Machine-learning estimates, not calculations

{"formula": "Al2O3", "case": "Ru interstitial [+4], corundum", "xc": "surrogate HSE06", "long-range migration barrier [eV]": 4.56}
{"formula": "4H-SiC", "sg": "P63mc", "case": "chromium atom at an interstitial site beside a V_C vacancy", "xc": "estimated HSE06", "remark": "shallow levels aren't counted", "E_C − ε(+2/+1) [eV]": 2.24}
{"formula": "o-HfO2", "sg": "Pca21", "case": "S replacing an O atom next to Ta substituting for Hf", "xc": "ML-HSE06", "binding energy (attraction positive) for S_O(+2) + Ta_Hf(+1) → S_O–Ta_Hf(+3) [eV]": -0.09}
{"formula": "wurtzite GaN", "case": "Na_i defect in the first coordination shell of an interstitial C atom", "xc": "ML-predicted HSE06", "binding energy (positive if they attract) (C_i(+1) + Na_i(+1) → C_i–Na_i(+2)) [eV]": -0.14}